Estimates, from a fitted model

# ML-estimated nanoindentation hardness [HV]; ML-estimated compression modulus [GPa]; ML-estimated atomic volume [Å³]; ML-estimated Debye characteristic temperature [K]
TiZrHf0.05Ta0.95NbV | 395, 130, 18.31, 234
dysprosium magnesium silicide (DyMgSi) | 531, 71, 21.6, 369
Nb3B7W4 | 2742, 320, 10.61, 599
TbPtRh intermetallic | 631, 160, 17.85, 248
titanium tungsten carbide (Ti0.61W0.39C) | 3409, 300, 10.23, 733
AgHgAsO3 | 199, 48, 15.54, 187
terbium cadmium tin arsenide (Tb3CdSnAs5) | 425, 72, 23.5, 256
SbIr | 577, 170, 18.86, 256
AlWGe | 759, 180, 15.11, 397
SmIr3 (Pm-3m) | 611, 200, 17.59, 182
Ru0.712Pd0.178Os0.08Ir0.03As2 | 871, 160, 16.94, 392
AgBeAsS3 | 215, 41, 19.28, 248
Cd2Si (Fm-3m) | 312, 63, 21.9, 271
NbTaVZrHfC5 | 2849, 260, 11.45, 602
cobalt boride (CoB2) | 1661, 260, 7.46, 801
CrTa4 intermetallic | 558, 200, 17.04, 282